Estimated by a model fitted to DFT

When a B(Hf)-Feᵢ pair in monoclinic HfO₂ is calculated with ML-predicted HSE, the E_b for (B(Hf)-Feᵢ) (q = +2) from B(Hf) (q = -1) + Feᵢ (q = +3) (energy released on pairing) is 2.59 eV.
We ran ML-HSE on S on O's site next to interstitial Cr in α-Al2O3 (R-3c) (remark: shallow levels aren't counted) and found that its (+2/+1) defect level below the bottom of the conduction band is 4.47 eV.